Neural-network predictions for possibly hypothetical materials (not calculations)

We ran ML-r2SCAN on TbLiGe in #189 and found that its Im ε_inter at ħω = 2 eV is 22.2. When Au2Ag8Sc5Mg5 in #139 is calculated with ML-r2SCAN, the Im ε_inter at ħω = 2 eV is 10.0. When Ca2P5Pd4O5 in #63 is calculated with ML-r2SCAN, the Im ε_inter at ħω = 2 eV is 5.96. When BaRhSi2 in I4 is calculated with ML-r2SCAN, the Im ε_inter at ħω = 2 eV is 12.6. We ran ML-r2SCAN on Cr8Fe4Y in #139 and found that its Im ε_inter at ħω = 2 eV is 25.6. When AuHf2LaN in #123 is calculated with ML-r2SCAN, the Im ε_inter at ħω = 2 eV is 18.3. When AgZn4Er in #216 is calculated with ML-r2SCAN, the Im ε_inter at ħω = 2 eV is 29.1. When SrYNiO4 in I4mm is calculated with ML-r2SCAN+U, the Im ε_inter at ħω = 2 eV is 1.82. When ordered LaAl0.5In1.5 in #160 is calculated with ML-r2SCAN, the Im ε_inter at ħω = 2 eV is 21.6. When SnPt6Te2 in #107 is calculated with ML-r2SCAN, the Im ε_inter at ħω = 2 eV is 27.0. When Rh3Pd7Ga4Zr18 in #2 is calculated with ML-r2SCAN, the Im ε_inter at ħω = 2 eV is 22.2. We ran ML-r2SCAN on AuPt2Ru in #166 and found that its Im ε_inter at ħω = 2 eV is 25.0. We ran ML-r2SCAN on BaAl2Zn2Ni3 in I4/mmm and found that its Im ε_inter at ħω = 2 eV is 13.6. When Y2V2Co3Ir3 in P-3m1 is calculated with ML-r2SCAN, the Im ε_inter at ħω = 2 eV is 28.3. We ran ML-r2SCAN on YZr3Ni8 in P3m1 and found that its Im ε_inter at ħω = 2 eV is 25.9. We ran ML-r2SCAN on MoCu in #129 and found that its Im ε_inter at ħω = 2 eV is 31.9. We ran ML-r2SCAN+rVV10 on AgNi4Sb6Te3 in #38 and found that its Im ε_inter at ħω = 2 eV is 26.8. When LaCuNiP6Pd2 in Cmc21 is calculated with ML-r2SCAN, the Im ε_inter at ħω = 2 eV is 17.0. When Ir4BiNi9AlLa3 in #123 is calculated with ML-r2SCAN, the Im ε_inter at ħω = 2 eV is 23.0. When CaRh4Sb2 in P42/mnm is calculated with ML-r2SCAN, the Im ε_inter at ħω = 2 eV is 23.6. We ran ML-r2SCAN on Pd6CaSb4 in #174 and found that its Im ε_inter at ħω = 2 eV is 12.3. When ZnAu2Ca5 in #140 is calculated with ML-r2SCAN, the Im ε_inter at ħω = 2 eV is 8.9. We ran ML-r2SCAN on La5Li2Ir3 in I4/mmm and found that its Im ε_inter at ħω = 2 eV is 14.6. We ran ML-r2SCAN on MgW2TaB4 in #25 and found that its Im ε_inter at ħω = 2 eV is 18.8.